Properties predicted by machine learning for real and hypothetical materials (not simulated directly).

Within ML-r2SCAN+rVV10 with HSE06 band edges, the cubic ZrN(100)/orthorhombic Ba2PdF6(111) interface (remark: this method failed a lab check) is found to have an n-type barrier height of 1.10 eV. Within ML-r²SCAN, the (101) surface of TiTa4N5 (space group I4/m) is found to have a work function Φ of 3.82 eV. Within ML-r²SCAN, the beryllium tungsten oxide BeW6O12 (space group P1) is found to have a static relative permittivity of 12.0. Within ML-r2SCAN+rVV10, non-crystalline yttrium-tellurium-selenium (13 at.% Y, 81 at.% Te and 6 at.% Se) (remark: a learned potential made the glass) is found to have a ΔE_f of -0.20 eV/atom. Within ML-r²SCAN, the cesium neptunium uranium oxide CsNpUO6 (space group Imma) is found to have an effective mass of electrons of 10.5 m_0. Within ML-r²SCAN, the thallium copper neptunium sulfide TlCuNpS3 (space group Cmcm) is found to have an effective mass of electrons of 3.7 m_0. Within ML-r²SCAN, the Ca-Mg-Ga compound CaMg6Ga (space group Amm2) is found to have an estimated band gap of 0.00 eV. Within ML-r²SCAN, the sodium thallium ruthenium fluoride NaTlRuF6 (space group P312) is found to have an E_f of -2.25 eV/atom. Within ML-r2SCAN with hybrid band edges, the interface between amorphous Sc0.7Zr0.3OP0.43 and Ge (remark: a learned potential made the glass; this method failed a lab check) is found to have an electron barrier from Ge into Sc0.7Zr0.3O1P0.43 of 1.74 eV. the CdTe(110)/IrGa interface was studied in ML-r²SCAN, where its interface energy equals 0.78 J/m2. non-crystalline Si24.8Al15.2O34.8N25.2 was studied in ML-r2SCAN+rVV10 (remark: a learned potential made the glass), where its ΔE_f equals -2.17 eV/atom. Within ML-r2SCAN+rVV10, CdHg2OS2 (space group Cmc2_1) is found to have an effective mass of electrons of 0.085 m_0. In0.125Al0.875N/In0.125Al0.1875Ga0.6875N on AlN(0001) was studied in ML-HSE06 + spin-orbit coupling (remark: this method failed a lab check), where its electron barrier from In0.125Al0.875N into In0.125Al0.1875Ga0.6875N equals -0.78 eV. Within ML-r²SCAN, GaSiB3Ru5 (space group C2/m) is found to have an E_f of -0.34 eV/atom. The sodium vacancy (VNa) in sodium lithium tin nitride NaLiSn2N2 (space group Pm) was studied in ML-r2SCAN with HSE06 band edges (remark: further charges may be stable), where its (0/-1) thermodynamic transition level above the valence band edge equals 0.16 eV. Within ML-r2SCAN+rVV10, the Sn(100)–Ta-ended CuAl2-type Ta2B(001) interface (remark: this method failed a lab check) is found to have a reversible work per unit area to separate the interface into two free surfaces of 3.18 J/m2. non-crystalline tin-germanium-arsenic-selenium (40 at.% Sn, 6 at.% Ge, 19 at.% As and 35 at.% Se) was studied in ML-r2SCAN+rVV10 (remark: a learned potential made the glass), where its density equals 5.46 g/cm3. Within ML-r²SCAN, the Mn-Bi-Rh compound MnBi2Rh (space group P6/mmm) is found to have an estimated band gap of 0.00 eV. The (010) surface of zinc aluminum gallium oxide ZnAlGaO4 (space group Cmcm) (from the bulk band edges) was studied in ML-HSE06, where its ionization energy equals 9.13 eV. Within ML-r2SCAN+rVV10 with HSE06 band edges, the monoclinic Nb2Se(001)/orthorhombic Sb2S3(101) interface (remark: this method failed a lab check) is found to have an n-type barrier height of 0.28 eV. Within ML-r²SCAN, MgZrGe2As2RuRh (space group Cm) is found to have an E_f of -0.58 eV/atom. Within ML-r2SCAN with HSE06 band edges, the ZnO(000-1)/V interface (remark: this method failed a lab check) is found to have an n-type barrier height of -0.06 eV. a Sc(0001) contact to single-layer h-BN was studied in ML-r2SCAN+rVV10 with HSE06 band edges (remark: this method failed a lab check), where its n-type barrier height equals 1.57 eV. Sr3Y2IrO9 (space group P-3m1) was studied in ML-HSE06, where its estimated band gap equals 1.79 eV. K on GaN(10-10) was studied in ML-r²SCAN, where its interface energy equals 1.45 J/m2. Within ML-r²SCAN, the Ni–Si antisite pair in strontium nickel silicide SrNi2Si2 (space group I4/mmm) (charge: 0) is found to have a formation energy of a close antisite pair of 1.78 eV. Within an ML model of a dielectric-dependent hybrid + spin-orbit coupling, the AgTaxSb1−xO3 (x = 0.75)–KxNa1−xNbO3 (x = 0.5) heterointerface on SrTiO3(001) (remark: this method failed a lab check) is found to have an electron barrier from AgTa0.75Sb0.25O3 into K0.5Na0.5NbO3 of -0.77 eV. Sr2SbCl (space group P2_1) was studied in ML-r2SCAN+rVV10, where its hole effective mass m_p* equals 1.02 m_0. the lanthanum magnesium vanadium oxide LaMgVO5 (space group P2_1/c) was studied in ML-r²SCAN, where its hole effective mass m_p* equals 4.6 m_0. Within ML-r²SCAN, largely disordered CaMo on an amorphous HfSiO4 substrate (remark: a learned potential made the glass) is found to have an unrelaxed work of separation of 3.03 J/m2. Within ML-optB86b-vdW, Rb2Si3GeAs5 (space group C2/m) is found to have an E_f of -0.27 eV/atom. Within ML-r²SCAN, Y2Au6Al3 (space group R-3c) is found to have a ħω_p of 3.08 eV.